Surrogate-model predictions

| Crystal | Theory | Remark | Work of separation [J/m²] |
|---|---|---|---|
| hexagonal MgTe(10-10)/corundum-type Mg4Nb2O9(0001) interface | ML-estimated r2SCAN+rVV10 | - | 0.88 |
| C2/m CuAl(001) on Pm-3m Ti3AlN(111) | ML-estimated r2SCAN+rVV10 | - | 3.29 |
| tetragonal TlInSe2(100)/InSe(0001) (P6_3/mmc) interface | ML-estimated r2SCAN+rVV10 | - | 0.22 |
| V(110) on Al-ended Ta2AlC(0001) (211 MAX structure) | ML-estimated r2SCAN+rVV10 | this method has passed no lab check, and failed one on pairs that react | 4.03 |